Na₄CO₄ [P1̄], C-site Au
functional: ML-r2SCAN with HSE06 band edges
remark: further charges may be stable
(+/0) CTL below the CBM: 3.71 eV

Ti₂₁V₃Rh₈ [I4/mmm]
functional: ML-DFT (r2SCAN)
single-crystal elastic constant C12: 105 GPa

ZnIn2SeS3 [P4/m]
functional: ML-r2SCAN shifted to the HSE06 gap
ideal solar conversion efficiency of a 0.5 micron thick PV cell without phonon-assisted absorption: 11.9 %

CuMg₂Se₆ [Cm]
functional: ML-r2SCAN+rVV10
worst-axis ρ0λ: 102 ×10⁻¹⁶ Ω m²